Learned estimates of DFT results for possibly hypothetical materials (not calculations).

| formula | theory | remark | work of separation with slabs frozen at the interface geometry [J/m²] |
|---|---|---|---|
| IrV on amorphous HfO2 | ML-r2SCAN | a learned potential made the glass | 3.16 |